Estimates for ideal, clean interfaces

cubic GaAs(100)/cubic AgCl(110) stack / estimated r²SCAN+rVV10 / W_sep: 1.1 J/m²
Ga(010)/PdSi(011) (MnP structure) / estimated r²SCAN+rVV10 (remark: this method has passed no lab check, and failed one on pairs that react) / W_sep: 2.02 J/m²
anti-ThCr2Si2-type Gd2BiO2(001)/rhombohedral La4Ti3O12(10-14) stack / estimated r²SCAN+rVV10 (remark: this method failed a lab check: work of separation) / W_sep: 2.11 J/m²
Rh(111)/TiSi-terminated Ti5Si3(0001) (Mn5Si3 structure) / estimated r²SCAN+rVV10 (remark: this method has passed no lab check, and failed one on pairs that react) / W_sep: 5.4 J/m²
hexagonal Ta4AlC3(0001)/tetragonal CaMoO4(001) stack / estimated r²SCAN+rVV10 (remark: this method failed a lab check: work of separation) / W_sep: 1.81 J/m²
orthorhombic WTe2(001)/orthorhombic Mo2C(101) stack / estimated r²SCAN+rVV10 / W_sep: 1.7 J/m²
antifluorite Rh2P(111)/orthorhombic KAuO2(001) stack / estimated r²SCAN+rVV10 (remark: this method failed a lab check: work of separation) / W_sep: 0.43 J/m²
Sc(0001)/MgB2(10−11) (aluminium diboride structure) / estimated r²SCAN+rVV10 (remark: this method has passed no lab check, and failed one on pairs that react) / W_sep: 3.58 J/m²
3C-Ag(110)/α-Ga(001) stack / estimated r²SCAN+rVV10 / W_sep: 1.61 J/m²
rutile-type RuO2(100)/tetragonal FeNi(101) stack / estimated r²SCAN+rVV10 / W_sep: 3.73 J/m²
cubic LaS(100)/cubic AgBr(110) stack / estimated r²SCAN+rVV10 (remark: this method failed a lab check: work of separation) / W_sep: 1.06 J/m²
Fd-3m ScNi2(111) on Fm-3m Ag(100) / estimated r²SCAN+rVV10 / W_sep: 2.6 J/m²
Pm-3m CoGa(110) on Pbam Ca2SnO4(101) / estimated r²SCAN+rVV10 (remark: this method failed a lab check: work of separation) / W_sep: 1.06 J/m²
RuAl(110)/Nb2C(01−11) (anti-CdI2 structure) / estimated r²SCAN+rVV10 (remark: this method has passed no lab check, and failed one on pairs that react) / W_sep: 4.18 J/m²
P63/mmc Zr3Al3C5(0001) on Fm-3m Tl2PtCl6(111) / estimated r²SCAN+rVV10 (remark: this method failed a lab check: work of separation) / W_sep: 2.06 J/m²
Pm-3m CoGa(110) on Fm-3m ErAs(100) / estimated r²SCAN+rVV10 / W_sep: 1.82 J/m²